| compound | space group | method | effective mass of electrons [m0] |
|---|---|---|---|
| Ca2YTaO6 | P21/c, monoclinic | ML-r²SCAN | 0.98 |
| CsRbMgCl4 | P21/m | ML-r²SCAN+rVV10 | 0.42 |
| RbBiPo2 | R-3m, rhombohedral | ML-r²SCAN | 0.117 |
| BaYGa3O7 | Cmm2, orthorhombic | ML-r²SCAN | 0.40 |
| Na2TlAgF6 | R3, rhombohedral | ML-r²SCAN | 0.66 |
| SrPuS3 | Pnma, orthorhombic | ML-r²SCAN+rVV10 | 6.0 |
| SiN2 | P-6m2, hexagonal | ML-r²SCAN, without spin-orbit coupling, over all directions | 0.58 |
| C3H12GaP | P21/m, monoclinic | ML-r²SCAN+rVV10 | 0.90 |